These notes report only estimates from a machine-learned model of what the named methods would give, not calculations or measurements. Some random noise has been added.

The estimated HSE06 prediction for the trap binding energy (last interstitial only, all species neutral, positive if trapped) of one Pd atom in an interstitial position added to a monovacancy with four As substituted in its first shell in diamond cubic elemental silicon is 1.91 eV.
This section concerns the complex formed by an interstitial vanadium atom and substitutional Cr in α-Ge, whose binding energy (positive = bound) for neutral defects in estimated HSE06 is 3.0 eV.
We report the estimated HSE06 E$_{bind}$ (isolated defects minus complex) for neutral defects for the Cu-Cu pair (Cu$_\text{Ge}$–Cu$_\text{i}$) in Ge as 1.20 eV.
With estimated HSE06, the incremental binding energy (separate cluster and interstitial minus the combined complex, all neutral) for a vacant site bordered by two Sb in substitutional positions in diamond cubic Si (Fd-3m) after capturing an extra Mn atom between lattice sites is 2.55 eV.
Note on a nearest-neighbor Be_Ge–Sb_Ge pair in germanium (Ge): binding energy E_b (positive means attraction) for neutral defects with estimated HSE06 is 1.2 eV.
Result for a nearest-neighbor Re(Ge)–S(i) pair in zinc-blende Si0.5Ge0.5 (ordered alloy), estimated HSE06 level, binding energy Eb (neutral defects, energy cost of separating the pair): 0.95 eV.
Result for Ni on Si's site next to Sb on Ge's site in zinc-blende SiGe (F-43m, an ordered alloy), estimated HSE06 level, binding energy of the complex (energy released on pairing) for neutral defects: about 1.89 eV.
Estimated HSE06 binding energy (positive if they attract) (between neutral defects) for a defect pair of a Sc interstitial and substitutional Zn on the Ge site in zincblende GeSi (atomically ordered alloy): 2.4 eV.
As for La on Ge's site next to vanadium on Ge's site in diamond-cubic Ge (Fd-3m), the binding energy (positive if they attract) (between neutral defects) with estimated HSE06 comes out at 2.8 eV.
The entry for a complex of a C atom occupying a Ge lattice site and a Co atom occupying a Si lattice site in zinc-blende Si0.5Ge0.5 (ordered arrangement of the alloy atoms) records the estimated HSE06 pairing energy (energy released on pairing) for neutral defects as 0.3 eV.
Applied to a complex of a Mn substitutional on Ge and a La substitutional on Si in zinc blende Si0.5Ge0.5 (F-43m, ordered alloy phase), estimated HSE06 gives the E_bind (neutral defects, > 0 is attractive) as 1.7 eV.
If you need the binding energy (positive if they attract) (between neutral defects) for a palladium–boron defect pair (Pd_{i}–B_{i}) in Ge, estimated HSE06 gives 2.0 eV.
The estimated HSE06 number for the binding energy (positive if they attract) (between neutral defects) of a sulfur–carbon defect pair (S_i–C_Ge) in zincblende Si0.5Ge0.5 (alloy in an ordered configuration) is 0.7 eV.
The binding energy for neutral defects (positive if bound) obtained with estimated HSE06 for iron at a substitutional site next to oxygen at a substitutional site (FeSi–OSi) in diamond cubic Si (Fd$\bar{3}$m, No. 227) is 1.8 eV.
